Surrogate-model predictions for real and hypothetical materials (not first-principles results).

With ML-r²SCAN+rVV10, we obtain for Pa-3 PtAs2(100) on I4/m Ti4O5(001) (remark: this method failed a lab check) a work of separation of 1.79 J/m².
Calculations on TaRuPd (space group Cmcm) with ML-r²SCAN yield a ΔEf of -0.34 eV/atom.
With ML-r²SCAN+rVV10, we obtain for SrCu₂S₂ (space group Fddd) (calculated at 300 K) a lattice thermal conductivity κ_pure of isotopically pure material of 1.37 W/mK.
With ML-r²SCAN, we obtain for a-GaInHfZnOx (Ga:In:Hf:Zn = 45:23:19:13) (remark: a learned potential made the glass) a static relative permittivity εr of 14.4.
With ML-r²SCAN, we obtain for a-B-Si-O-N (cation ratio B:Si = 63:37, N/(N+O) = 0.25) (remark: a learned potential made the glass) a static relative permittivity εr of 4.12.
Calculations on a single molybdenum impurity atom in zirconium (Zr) (space group P6₃/mmc) with ML-r²SCAN yield a dissolution energy from the elemental solute of 1.24 eV.
Calculations on calcium sulfide (100) grown on calcium bromide (100) with ML-r²SCAN+rVV10 (remark: this method failed a lab check) yield a work of separation of 0.27 J/m².
Calculations on Na4Ca2O (space group P-3m1) with ML-GGA-PBEsol yield a room-temperature resistivity of 5.3 uOhm cm.
Calculations on Fe–Co–B amorphous alloy (62 at.% Fe, 23 at.% Co and 15 at.% B) with ML-r²SCAN (remark: a learned potential made the glass) yield an E_form of 0.04 eV/atom.
Calculations on Ta_W in Hf₂WS₆ (space group P2₁2₁2₁) with ML-DD-RSH-CAM (remark: further charges may be stable) yield an acceptor ionization energy (−/0) of 0.29 eV.
With ML-r²SCAN, we obtain for Na₂Sr₄Mg₆TiS₁₃ (space group I4̄m2) a ΔEf of -1.82 eV/atom.
Calculations on AcThNbO₆ (space group P312) with ML-PBE0 (remark: without LO-TO splitting) yield a maximum zone-center phonon frequency (no LO-TO splitting) of 702 cm-1.
With ML-r²SCAN, we obtain for K₃Pt(SrI₃)F₆ (space group P6₃/mmc) an ion-clamped dielectric constant of 2.99.
Calculations on Sn₂Co(OCs)₆ (space group P2₁/c) with ML-r²SCAN+U (remark: without LO-TO splitting) yield a maximum zone-center phonon frequency (no LO-TO splitting) of 679 cm-1.
Calculations on MgCo₂B₂(112) surface (space group I4/mmm) with an ML model of the study of adsorption in HSE06 (starting from r²SCAN's structures) yield a H adsorption energy (HSE06) of -0.90 eV.
Calculations on La₃Ni (space group Cmcm) with ML-r²SCAN+rVV10 yield an incompressibility of 33.6 GPa.